Machine-learned estimates follow: all values approximate what the named method would give, and none is a calculation or measurement. Some random noise has been added.

Within the ML-estimated HSE06 approximation, the defect-defect binding energy for a substitutional Cl atom and the Nb_i defect on neighbouring sites in C (Fd-3m) (remark: all defects neutral) takes the value about 3.7 eV.
With the ML-estimated r2SCAN functional, the interfacial segregation energy for interstitial H at the boundary between Si3Ge(001) and a film of amorphous Sc2O3 (remark: an idealized interface; a learned potential made the glass) works out to -0.66 eV.
Next is a single Te atom replacing Si directly beside Sn on a host lattice site in silicon, where ML-estimated HSE06 puts the complex binding energy (sum of the two neutral formation energies minus that of the neutral pair) at 0.78 eV.
For the segregation energy (minimum dopant energy over interface sites minus its energy within the semiconductor) for Gd3Si5 on SiGe(001) with the Ga-on-Si substitution at the interface (remark: an idealized interface), the ML-estimated r2SCAN value is -0.8 eV.
Note that the ML-estimated r2SCAN energy of segregation (dopant at the optimal interface site minus dopant in the semiconductor) for the Hf5Ge3/Si(001) interface with interstitial N (remark: an idealized interface) is -2.1 eV.
We report the ML-estimated HSE06 pair binding energy (neutral charge states, negative if unbound) for Te at a site normally held by O immediately neighbouring a single Mn atom replacing Ge in GeO2 (P3121) as about 1.2 eV.
Our ML-estimated HSE06 estimate of the binding energy of the added interstitial for silicon containing interstitial W attached to a dopant-vacancy complex of composition N2V (remark: all defects neutral) is about 1.9 eV.
[ML-estimated HSE06] The pair binding energy (neutral charge states, negative if unbound) for substitutional Sc with one Pt atom in an interstitial position as its nearest neighbour in Si (Fd-3m) is about 2.8 eV.
Density functional theory with ML-estimated HSE06 puts the binding energy (neutral pair relative to its separate neutral parts, positive if bound) for a complex of the Cl-on-O substitution and vanadium at a site normally held by Ce at nearest-neighbour separation in fluorite CeO2 at 1.8 eV.
The interfacial work of separation obtained with ML-estimated r2SCAN+rVV10 for Sn(100) bonded to W2C(111) (ζ-Fe2N structure) with S at 3.1 atoms per nm² in between (remark: this method has passed no lab check, and failed one on pairs that react) is 1.35 J/m2.
For the 1NN complex of Ni at an interstitial site with interstitial vanadium in bulk 2H-MoS2, ML-estimated HSE06 gives the pair binding energy (neutral charge states, negative if unbound) as 1.1 eV.
Applied to a single Ga3V defect in germanium with one Mo atom in an interstitial position attached (remark: all defects neutral), ML-estimated HSE06 gives the interstitial-to-cluster binding energy as 2.83 eV.
